Machine-learning estimates, not calculations

R-3m B(01-12) on Fd-3m C(100) was studied in ML-estimated r²SCAN+rVV10, where its work of separation equals 5.38 J/m².
Cmcm Pd3Te2(110) on Cmcm ZrTe5(010) was studied in ML-estimated r²SCAN+rVV10, where its work of separation equals 0.62 J/m².
Within ML-estimated r²SCAN+rVV10, the Ti (0001)/B-terminated MgB$_{2}$ (10−14) interface (remark: this method has passed no lab check, and failed one on pairs that react) is found to have a work of separation of 3.57 J/m².
Within ML-estimated r²SCAN+rVV10, C2/c Cu6Sn5(100) on R-3m LaSb5O12(10-14) (remark: this method failed a lab check: work of separation) is found to have a work of separation of 1.64 J/m².
Within ML-estimated r²SCAN+rVV10, Fm-3m Au(100) on P63mc CdS(10-10) (remark: this method failed a lab check: work of separation) is found to have a work of separation of 1.05 J/m².
a film of InI (111) (Cmcm) on BaSrTi$_{2}$O$_{6}$ (100) (I4mm) [perovskite (110)] was studied in ML-estimated r²SCAN+rVV10, where its work of separation equals 0.62 J/m².
Within ML-estimated r²SCAN+rVV10, a film of LaCd (111) (Pm-3m) on Li$_{3}$Sb (111) (Fm-3m) (remark: this method failed a lab check: work of separation) is found to have a work of separation of 1.04 J/m².
P63/mmc NbSe2(0001) on R-3 CaSnO3(0001) was studied in ML-estimated r²SCAN+rVV10 (remark: this method failed a lab check: work of separation), where its work of separation equals 0.49 J/m².
the TiAl (101)/VSi$_{2}$ (11−21) interface was studied in ML-estimated r²SCAN+rVV10 (remark: this method has passed no lab check, and failed one on pairs that react), where its work of separation equals 3.53 J/m².
a film of LuMg (100) (Pm-3m) on ScGe (111) (Cmcm) was studied in ML-estimated r²SCAN+rVV10, where its work of separation equals 2.09 J/m².
a film of BaPd (111) (Cmcm) on Pd$_{3}$Sn (100) (Pm-3m) was studied in ML-estimated r²SCAN+rVV10, where its work of separation equals 2.4 J/m².
Pmmn Ag3Sn(001) on Pmn21 Cu3AsS4(110) was studied in ML-estimated r²SCAN+rVV10 (remark: this method failed a lab check: work of separation), where its work of separation equals 0.7 J/m².
a film of Bi$_{2}$Te$_{2}$Se (0001) (R-3m) on ZrO$_{2}$ (001) (P4$_{2}$/nmc) was studied in ML-estimated r²SCAN+rVV10, where its work of separation equals 0.32 J/m².
Within ML-estimated r²SCAN+rVV10, a film of SiO$_{2}$ (101) (P4$_{1}$2$_{1}$2) on MgAl$_{2}$Se$_{4}$ (0001) (R-3m) is found to have a work of separation of 1.03 J/m².
a film of TiSi$_{2}$ (111) (Fddd) on BaAg$_{2}$ (011) (Imma) was studied in ML-estimated r²SCAN+rVV10, where its work of separation equals 1.5 J/m².
Within ML-estimated r²SCAN+rVV10, a film of PtCoO$_{2}$ (01-12) (R-3m) on TiNiSn (110) (F-43m) (remark: this method failed a lab check: work of separation) is found to have a work of separation of 3.47 J/m².